Estimates for ideal, clean interfaces

formula & theory & remark & interfacial work of separation [J/m^2] \\
\hline
Im-3m Cr(110) on P21/c Co2Al9(001) & ML-estimated r2SCAN+rVV10 & - & 3.7 \\
P4$_{2}$/mnm TaO$_{2}$(101) grown on R$\bar{3}$m Bi(0001) & ML-estimated r2SCAN+rVV10 & - & 0.6 \\
P6$_{3}$mc PbI$_{2}$(0001) grown on F$\bar{4}$3m AlAs(111)A & ML-estimated r2SCAN+rVV10 & - & 0.3 \\
Be(0001) on BaO-terminated BaSnO$_{3}$(001) & ML-estimated r2SCAN+rVV10 & this method failed a lab check: a work of adhesion's change between two substrates & 0.8 \\
P63/mmc Sr(10-11) on P63mc PbI2(0001) [4H polytype] & ML-estimated r2SCAN+rVV10 & this method failed a lab check: work of separation & 1.1 \\
P$\bar{4}$m2 AlInP$_{2}$(112) [zincblende (110)] grown on Fm$\bar{3}$m Na$_{2}$Se(110) & ML-estimated r2SCAN+rVV10 & - & 0.6 \\
Pmmn TaNi$_{3}$(001) grown on P4/mbm RbAlF$_{4}$(100) & ML-estimated r2SCAN+rVV10 & this method failed a lab check: work of separation & 0.5 \\
Pm-3m SmRh(110) on P3121 GaPO4(0001) & ML-estimated r2SCAN+rVV10 & this method failed a lab check: work of separation & 2.8 \\
I4/mcm CoSn2(101) on I41/amd YSi2(001) & ML-estimated r2SCAN+rVV10 & - & 1.7 \\
Fd-3m YRh2(100) on P-3m1 CaMg2As2(0001) & ML-estimated r2SCAN+rVV10 & this method failed a lab check: work of separation & 2.1 \\
Fd-3m LiGa(110) on R-3m KHoS2(10-14) & ML-estimated r2SCAN+rVV10 & this method failed a lab check: work of separation & 0.8 \\
P4/mmm BaNb$_{4}$O$_{6}$(001) grown on P6$_{3}$/mmc Cd(10$\bar{1}$1) & ML-estimated r2SCAN+rVV10 & - & 0.9 \\
Cmcm ZrGe2(001) on Fm-3m Al(111) & ML-estimated r2SCAN+rVV10 & - & 1.8 \\
Im$\bar{3}$m Cs(100) grown on Im$\bar{3}$m Ir$_{3}$Ge$_{7}$(100) & ML-estimated r2SCAN+rVV10 & - & 1.4 \\
Fdd2 Ag$_{2}$O$_{3}$(110) grown on R$\bar{3}$c Cr$_{2}$O$_{3}$(0001) & ML-estimated r2SCAN+rVV10 & - & 1.4 \\
Pm$\bar{3}$m TiIr$_{3}$(110) grown on Cmcm NiB(010) & ML-estimated r2SCAN+rVV10 & - & 4.1 \\